According to ML-r²SCAN+rVV10, the Au (001)/TiB (210) interface (remark: this method failed a lab check) has a work of interfacial separation per unit area of 3.28 J m-2. At the ML-r²SCAN+rVV10 level, the Cu3Au (111)/Sc2O3 (110) interface (remark: this method failed a lab check) shows a work of interfacial separation per unit area of 1.02 J m-2. According to ML-r²SCAN+rVV10, the Zn (0001)/Ti2N (101) interface (remark: this method failed a lab check) has a work of interfacial separation per unit area of 2.59 J m-2. According to ML-r²SCAN+rVV10, the Al (001)/MoB2 (10−14) interface (remark: this method failed a lab check) has a work of interfacial separation per unit area of 2.85 J m-2. According to ML-r²SCAN+rVV10, the Tl (0001)/MgF2 (110) interface (remark: this method failed a lab check) has a work of interfacial separation per unit area of 0.36 J m-2. According to ML-r²SCAN+rVV10, the Cr (110)/KTaO3 (110) interface (remark: this method failed a lab check) has a work of interfacial separation per unit area of 1.86 J m-2. According to ML-r²SCAN+rVV10, Cr(110) on MoSi-ended Mo5Si3(110) (W5Si3 structure) (remark: this method failed a lab check) has a work of interfacial separation per unit area of 4.36 J m-2. According to ML-r²SCAN+rVV10, the Cu (001)/VSi2 (11−21) interface (remark: this method failed a lab check) has a work of interfacial separation per unit area of 3.17 J m-2. According to ML-r²SCAN+rVV10, the Pd (001)/YPO4 (100) interface (remark: this method failed a lab check) has a work of interfacial separation per unit area of 0.91 J m-2. According to ML-r²SCAN+rVV10, the Rh (001)/LiYF4 (101) interface (remark: this method failed a lab check) has a work of interfacial separation per unit area of 0.59 J m-2. At the ML-r²SCAN+rVV10 level, the Ba (110)/brookite-structured TiO2 (001) interface (remark: this method failed a lab check) shows a work of interfacial separation per unit area of 1.87 J m-2. According to ML-r²SCAN+rVV10, the TiN (001)/B-terminated TaB2 (0001) interface (remark: this method failed a lab check) has a work of interfacial separation per unit area of 2.05 J m-2. At the ML-r²SCAN+rVV10 level, the Ni (111)/TaC (110) interface (remark: this method failed a lab check) shows a work of interfacial separation per unit area of 4.64 J m-2. According to ML-r²SCAN+rVV10, the Pd (001)/TiSi (210) interface (remark: this method failed a lab check) has a work of interfacial separation per unit area of 4.42 J m-2. According to ML-r²SCAN+rVV10, Cr(110) on CoSi(001) (FeSi structure) (remark: this method failed a lab check) has a work of interfacial separation per unit area of 4.06 J m-2. At the ML-r²SCAN+rVV10 level, the CuZn (110)/KCl (110) interface (remark: this method failed a lab check) shows a work of interfacial separation per unit area of 0.35 J m-2. According to ML-r²SCAN+rVV10, Na(110) on TaN-ended Ta2N(−12−11) (ε-Fe2N structure) (remark: this method failed a lab check) has a work of interfacial separation per unit area of 1.19 J m-2. At the ML-r²SCAN+rVV10 level, the AgMg (110)/diamond-structured C (111) interface (remark: this method failed a lab check) shows a work of interfacial separation per unit area of 1.01 J m-2. According to ML-r²SCAN+rVV10, the Co (0001)/Co-terminated CoSi (111) interface (remark: this method failed a lab check) has a work of interfacial separation per unit area of 3.78 J m-2. At the ML-r²SCAN+rVV10 level, the CuAu (101)/Ta-terminated ε-TaN-structured TaN (0001) interface (remark: this method failed a lab check) shows a work of interfacial separation per unit area of 4.48 J m-2. According to ML-r²SCAN+rVV10, Sb(0001) on Sr-ended SrSnO3(010) (orthorhombic perovskite structure) (remark: this method failed a lab check) has a work of interfacial separation per unit area of 0.36 J m-2. At the ML-r²SCAN+rVV10 level, the Os (0001)/TiC (110) interface (remark: this method failed a lab check) shows a work of interfacial separation per unit area of 5.47 J m-2. At the ML-r²SCAN+rVV10 level, the Ni (001)/LiTaO3 (10−10) interface (remark: this method failed a lab check) shows a work of interfacial separation per unit area of 1.50 J m-2. According to ML-r²SCAN+rVV10, the Ag (111)/B-terminated Mo2B (001) interface (remark: this method failed a lab check) has a work of interfacial separation per unit area of 2.44 J m-2.